These calculated values have been blurred a little, so none is exact

approximate HSE06 run on wurtzite GaN (P63mc), Al on Ga's site next to Be on Ga's site finished: 0/-1 level below the conduction band minimum = 3.24 eV
approximate HSE06 run on zinc-blende GaP, Cd on Ga's site next to interstitial H finished: binding energy for Cd_Ga(-1) + H_i(+1) → Cd_Ga–H_i(0) = 1.2 eV
approximate HSE06 run on tetragonal SrTiO3, Mg atom occupying a Ti site paired with substitutional Mg on the Ti sublattice (remark: sensitive to the host's soft mode; the perfect host can distort, which the reference lacks) finished: binding energy (positive if they attract) (Mg_Ti(-2) + Mg_Ti(-2) → Mg_Ti–Mg_Ti(-4)) = -0.59 eV
approximate r2SCAN run on Si2N2O (Cmc21), Pt migration by the interstitial mechanism, orthorhombic, charge 0 finished: migration barrier (along [0 0 1]) = 0.64 eV
approximate HSE06 run on β-Ga2O3 (C2/m), Sn on Ga's site next to Sn on Ga's site finished: binding energy (positive if they attract) (Sn_Ga(+1) + Sn_Ga(+1) → Sn_Ga–Sn_Ga(+2)) = -0.81 eV
approximate HSE06 run on cubic BAs (F-43m), 1NN complex of a single Be atom replacing B with Be on the B sublattice finished: binding energy (positive if they attract) (Fermi level at mid-gap) = -0.17 eV
approximate HSE06 run on monoclinic HfO2, single Ta atom replacing Hf as a nearest neighbour of a single N atom replacing O (remark: the host may rearrange around N_O–Ta_Hf(+5)) finished: stabilization energy of the pair in N_O(+4) + Ta_Hf(+1) → N_O–Ta_Hf(+5) = -0.88 eV
approximate HSE06 run on rock-salt MgO, B_Mg-V_O pair (remark: B_Mg–v_O can rearrange into a lower defect; some electrons of B_Mg(-2) may be the host's own) finished: complex binding energy with E_F at the conduction band's bottom = 1.05 eV